Rough figures, taken from calculations and perturbed at random

According to approximate HSE06, Nb substituting for Hf adjacent to interstitial N in monoclinic HfO2 in P21/c (remark: Nb_Hf–N_i can rearrange into a lower defect; N_i can rearrange into a lower defect) has a binding energy (attraction positive) for Nb_Hf(+1) + N_i(+2) → Nb_Hf–N_i(+3) of -0.45 eV.